Estimates, from a fitted model

# ML-estimated Debye temperature θ_D [K]
O₄AlPb₂ (I4₁/acd, #142) | 260
LaGe4 (Cmcm) | 287
NdRuFeO | 282
ScTaGaFeO₇ | 511
TbAsS | 331
Y₃Sn | 242
TbSbAu (F4̄3m, #216) | 219
CrGeO3 | 528
Lu₀.₁₂Yb₁.₈₈Se₃ | 204
Ir₀.₉₅P₀.₀₅Se₂ (Pnma, #62) | 241
BaYNaTe₃ | 181
GdPdGe₃ | 268
Bi₂PdAg | 155
CaC₂(OP)₂ | 360
Y₃B₅O₁₂ | 765
RbSi₃Br₁₃ | 116
Re₃Ge₆.₈₇Ga₀.₁₃ | 427
Ba₅Ni₁₅B₄ | 263
Nb₀.₈Hf₀.₂ (Im3̄m, #229) | 229
La₀.₅Nd₀.₅Cu₀.₄Te₂ | 208
La0.03Ba0.776Ca0.194Sn0.5Ti0.5O3 | 498
SrEuSi₂As₂ | 276
TiP₂Cu | 472
Nb₀.₈Zr₀.₈Co₀.₂Sb (F4̄3m, #216) | 326
Mg0.6Ag0.4Pd1.25Sb | 204
Ag₃Sb₃SO₁₁ | 296
RuSb₁.₈P₀.₂ | 370
Zr₁.₆Ni₂Sn₁.₄ | 354
Ba₆Sb₆Ru₁₇ | 227
Tm₂Mn₃Cu₉P₇ | 335
Mg₂RuSi₃ (P6₃/mmc, #194) | 449
GdCo₄Sb₁₂ | 288